A fitted model's guesses (not first-principles results)

With ML-r2SCAN with hybrid band edges, we obtain for amorphous InPrO3 on InGaAs2 (remark: a learned potential made the glass; this method failed a lab check; 4f levels left out) a CBM of InPrO3 relative to InGaAs2 of 0.96 eV.
With ML-r2SCAN with hybrid band edges, we obtain for a-AlPrO3 on a GaN substrate (remark: a learned potential made the glass; this method failed a lab check; 4f levels left out) a CBM of AlPrO3 relative to GaN of 1.96 eV.
Calculations on a-In0.9Si0.1O1.55 on a GaN substrate with ML-r2SCAN with hybrid band edges (remark: a learned potential made the glass; this method failed a lab check) yield a CBM of In0.9Si0.1O1.55 relative to GaN of -1.29 eV.
With ML-r2SCAN with hybrid band edges, we obtain for a-Y0.6Ga0.4O1.5 on a GaN substrate (remark: a learned potential made the glass; this method failed a lab check) a CBM of Y0.6Ga0.4O1.5 relative to GaN of 1.08 eV.
With ML-r2SCAN with hybrid band edges, we obtain for amorphous Hf0.7Mg0.3S1.7 on monolayer WSe2 (remark: a learned potential made the glass; this method failed a lab check) a CBM of Hf0.7Mg0.3S1.7 relative to WSe2 of 0.80 eV.
Calculations on a-Ti0.8Al0.2O1.9 on a Si substrate with ML-r2SCAN with hybrid band edges (remark: a learned potential made the glass; this method failed a lab check) yield a CBM of Ti0.8Al0.2O1.9 relative to Si of 0.17 eV.
Calculations on a-GeO2 on a ML MoS2 substrate with ML-r2SCAN with hybrid band edges (remark: a learned potential made the glass; this method failed a lab check) yield a CBM of GeO2 relative to MoS2 of 0.81 eV.
With ML-r2SCAN with hybrid band edges, we obtain for a-In0.7Si0.3O1.65 on a ML MoS2 substrate (remark: a learned potential made the glass; this method failed a lab check) a CBM of In0.7Si0.3O1.65 relative to MoS2 of -0.14 eV.